Estimated by a model fitted to DFT

| compound | theory | remark | work per unit area to separate the interface into two free surfaces [J m⁻²] |
|---|---|---|---|
| rhombohedral MoB2(10-14) on a hexagonal YSi2(10-10) substrate | estimated r2SCAN+rVV10 | - | 2.39 |
| hexagonal NiAs(10-11) on a hexagonal MoP(10-10) substrate | estimated r2SCAN+rVV10 | - | 2.32 |
| Fm-3m VH2(111) on Im-3m Nb(111) | estimated r2SCAN+rVV10 | - | 3.23 |
| I41/amd YSi2(101) on I-42m Ag2BaGeS4(110) | estimated r2SCAN+rVV10 | this method failed a lab check: work of separation | 1.48 |
| α-Al(111) on a pyrite CoS2(100) substrate | estimated r2SCAN+rVV10 | - | 1.58 |
| orthorhombic perovskite GdGaO3(100) on an orthorhombic perovskite LaCrO3(100) substrate | estimated r2SCAN+rVV10 | - | 3.17 |
| orthorhombic FeB(110) on an anti-ThCr2Si2-type La2BiO2(103) substrate | estimated r2SCAN+rVV10 | - | 1.43 |
| tetragonal TaMoN(001) on a L12 Ni3Si(100) substrate | estimated r2SCAN+rVV10 | - | 3.1 |